Neural-network predictions for materials that may not exist

Formula; Space group; Case; Functional; Remark; Result
WRbKS4; P2, No. 3; -; ML-r2SCAN+rVV10; -; effective mass of electrons 1.35 m0
ScTiN2; R-3m; (0001) surface; ML-r2SCAN+rVV10; -; workfunction 3.61 eV
Sc2V3Si4; P41212; (100) surface; ML-RPBE; -; E_ads(O) from RPBE -2.49 eV
Ge2ON2(100)/GaSb(110) heterointerface; -; -; ML-r2SCAN+rVV10 with HSE06 band edges; -; E_v(film) - E_v(substrate) -2.68 eV
βII-MnLi2SiO4; -; (010) face, from the bulk band edges; ML-r2SCAN meta-GGA; -; ionization energy 5.07 eV
Mg2SO4; Fddd, No. 70; (111) face, from the bulk band edges; ML-HSE06 hybrid DFT; -; ionization energy 6.14 eV
Ba3Al10SnO20; C2/m; -; ML-r2SCAN meta-GGA; -; static ε_r 10.1
amorphous Sr0.6Be0.4O1 on monolayer MoS2; -; -; ML-r2SCAN with hybrid band edges; "a learned potential made the glass; this method failed a lab check"; conduction band offset (CBO, the insulator relative to the semiconductor) 3.56 eV
Co4Si7B; F-43m; -; ML-r2SCAN meta-GGA; -; modulus of rigidity 78 GPa
La4Te4WSO20; C2/c, No. 15; -; ML-HSE06 hybrid DFT; -; estimated E_gap 4.25 eV
Sr3Si2P; R-3c, No. 167; -; ML-r2SCAN meta-GGA; -; formation enthalpy -0.80 eV/atom
ZrZnK2SeS3; Cm, No. 8; -; ML-r2SCAN meta-GGA; -; bulk modulus B_0 41.8 GPa
MgPAsO6; P-31c, No. 163; -; ML-HSE06 hybrid DFT; -; estimated E_gap 6.03 eV
Ir3Zr5C; P6_3/mcm, No. 193; (11-22) face; ML-r2SCAN meta-GGA; -; surface energy σ 1.89 J/m²
Ba3CoO4; Iba2; -; ML-r2SCAN+U; -; estimated E_gap 2.12 eV
As solute in Cu at 650 K; -; -; ML-r2SCAN meta-GGA; -; Gibbs free energy of grain boundary segregation -0.60 eV
Zr2Ir2Au; P63mc; (10-10) surface; ML-r2SCAN+rVV10; -; surface energy σ 2.04 J/m²
Tl2Pd2O7; Fd-3m; -; ML-HSE06 hybrid DFT; -; estimated E_gap 1.88 eV
a-Se79S18Ge3; -; -; ML-r2SCAN+rVV10; a learned potential made the glass; energy of formation 0.07 eV/atom
Al4Sb4Os2Rh5; I4/mmm, No. 139; -; ML-r2SCAN meta-GGA; -; ω_p 3.60 eV
ZrRaF6; Cmme, No. 67; (201) face, from the bulk band edges; ML-r2SCAN meta-GGA; -; ionization energy 9.22 eV
SnO monolayer contacted by Au(100); -; -; ML-r2SCAN+rVV10; -; unrelaxed interfacial cleavage energy 1.31 J/m²
MoTeS; P-3m1, No. 164; neutral Mo monovacancy, in the molybdenum-rich limit; ML-r2SCAN+rVV10; -; ΔE_f 5.03 eV
FeLa4OS6; Cm, No. 8; substitutional Cu on the O site; ML-r2SCAN with HSE06 band edges; further charges may be stable; acceptor ionization energy (-/0) 1.51 eV
ZrEr3; P6_3/mmc, No. 194; -; ML-r2SCAN meta-GGA; 4f levels left out; estimated E_gap 0.00 eV
Ta3Bi on amorphous SiO2; -; -; ML-r2SCAN meta-GGA; a learned potential made the glass; work of separation with slabs frozen at the interface geometry 0.29 J/m²
Fm-3m ThSe(100) on C2/m HgCdO2(100); -; -; ML-r2SCAN+rVV10 with HSE06 band edges; this method failed a lab check; Φ_Bn -0.12 eV
Cd0.125Zn0.875S/GaAs heterostructure, pseudomorphic on GaAs(001); -; -; ML-HSE06 + spin-orbit coupling; this method failed a lab check; E_v(first layer) - E_v(second layer) -1.38 eV
Ba2PCl(0001)/Ar(111) heterointerface; -; -; ML-r2SCAN+rVV10 with HSE06 band edges; -; E_v(film) - E_v(substrate) 6.47 eV
CdZnS2; Pna21; Rh on Zn's site; ML-r2SCAN with HSE06 band edges; further charges may be stable; E(0/+) - E_VBM 0.95 eV
ZnYPO; R-3m, No. 166; substitutional Ge on the P site; ML-HSE06 hybrid DFT; further charges may be stable; acceptor ionization energy (-/0) 0.19 eV
amorphous Zr92Co8 oxide; -; -; ML-r2SCAN with HSE06's shift; "a learned potential made the glass; this method failed a lab check"; estimated Tauc optical gap 4.63 eV